Wherever a method is named below, the value is a machine-learned estimate of what it would give, not a calculation or measurement. Some random noise has been added.

Going by ML-estimated HSE06, the pairing energy (positive if bound) for neutral defects for Te on a lattice site complexed with an interstitial F atom (Te_Ge–F_i) in Ge (germanium) should be 1.68 eV.
We report the ML-estimated HSE06 complex binding energy for neutral defects (positive = bound) for the Bi–H complex (Bi$_{\mathrm{Si}}$–H$_{\mathrm{i}}$) in Si as 0.3 eV.
Note that the ML-estimated HSE06 binding energy E_b for neutral defects (isolated defects minus complex) for the Ga(Ge)-Ti(Ge) associate in diamond-cubic Ge is -0.09 eV.
ML-estimated HSE06 predicts the full dissociation energy (cost of separating the cluster into a vacancy and individual dopants, all neutral) for a single CZnV defect in diamond-cubic Ge (Fd-3m) to be about 1.2 eV.
For manganese at an interstitial site complexed with substitutional hydrogen on the silicon site in zinc-blende SiGe (an ordered alloy), we find the ML-estimated HSE06 binding energy (positive if they attract) (between neutral defects) to be 2.69 eV.
According to ML-estimated HSE06, the complex binding energy for neutral pair from neutral constituents (> 0 is attractive) for the (Nb(Si)–Sn(Ge)) defect complex in zincblende GeSi (F-43m, an ordered alloy) equals about 0.1 eV.
